| Crystal | Functional | Remark | Result |
|---|---|---|---|
| (SiO₂)₀.₅₂₈(SnO₂)₀.₂₄₅(P₂O₅)₀.₁₁₇(B₂O₃)₀.₁₁ glass | ML-r²SCAN+rVV10 | a learned potential made the glass | Young modulus 58 GPa |
| film of Fe₃Sn on O-terminated diamond(111) | ML-r²SCAN with HSE06 band edges | this method failed a lab check | barrier height ΦBn 3.8 eV |